rhombohedral Mo3Se3S (R-3) by ML-r2SCAN → heat of formation -0.6 eV/atom
ScSn2 on top of AlGaN2(0001) by ML-r²SCAN with HSE06 band edges (remark: this method failed a lab check) → E_c − E_F at the interface 1.8 eV
P4/nmm LaOF(001) on Cmce BaSiN2(010) by ML-r²SCAN+rVV10 (remark: this method failed a lab check) → work of separation 0.5 J/m²
orthorhombic ZrRhPd2 (Pmmn), (001) slab by an ML model of the study of adsorption in HSE06 (starting from r²SCAN's structures) → O adsorption energy (HSE06) 0.3 eV
amorphous 84SnO2·12TiO2·4HfO2 by ML-r²SCAN with HSE06's shift (remark: a learned potential made the glass; this method failed a lab check) → estimated band gap energy by the Tauc method 2.8 eV
monoclinic Ti9ZnCd2Bi5 (C2/c), (22-1) slab by ML-r2SCAN → work function Φ 4.0 eV
BaYAuTe3 (P21/m), at 300 K by ML-r²SCAN+rVV10 → κ_L (isotopically pure) 1.0 W/(m·K)
NaHg2GaTe4 (I-42m) by ML-r²SCAN+rVV10 → hole effective mass m_p* 0.6 m₀
TaMoN on top of 3C-SiC(110) by ML-r²SCAN with HSE06 band edges (remark: this method failed a lab check) → E_c − E_F at the interface 0.5 eV
Mo2N on top of Ge(111) by ML-r²SCAN with HSE06 band edges (remark: this method failed a lab check) → E_c − E_F at the interface 0.6 eV
tetragonal Co2CuGe3 (P4/mmm) by ML-r2SCAN → heat of formation 0.1 eV/atom
Ta6FeIn (Pm-3), Fe and Ta on each other's sites, charge: 0 by ML-r2SCAN → formation energy of a close antisite pair 0.4 eV
cubic CaPt3O4 (Pm-3n) by ML-HSE06 → estimated electronic band gap 0.0 eV
trigonal Ca2ZnP2 (P3m1), (11-20) slab by ML-r2SCAN → IP 3.7 eV
amorphous Sb30Te50Se20 by ML-r²SCAN+rVV10 (remark: a learned potential made the glass) → formation energy per atom 0.0 eV/atom
tetragonal CaLuCo2C2 (P-4m2), (001) slab by ML-r2SCAN → work function Φ 2.2 eV
SiCaS3 (Pnma), (001) surface, from the bulk band edges by ML-r²SCAN+rVV10 → IP 6.5 eV
hexagonal V4AuZnC2 (P-6m2) by ML-r2SCAN → bulk modulus 189 GPa
tetragonal MnZn8 (I4/mmm) by ML-r2SCAN → plasma frequency ω_p 6.1 eV
hexagonal ZrGa2 (P6/mmm) by ML-r²SCAN, quasi-harmonic to first order → mean linear thermal expansion coefficient at 300 K from r2SCAN 12 ppm/K
cubic VGa (Pm-3m) by ML-r2SCAN → intrinsic resistivity at 300 K 25 micro-ohm cm
monoclinic Sc6PoSe5 (C2/m) by ML-r2SCAN → plasma frequency ω_p 3.2 eV
monoclinic LaNbSn2 (C2) by ML-r2SCAN → estimated electronic band gap 0.0 eV
tetragonal ordered AgIn0.5Ga0.5S2 (I-4), substitutional N impurity at the S site by ML-r²SCAN with HSE06 band edges (remark: further charges may be stable) → acceptor ionization energy (0/−1) 0.7 eV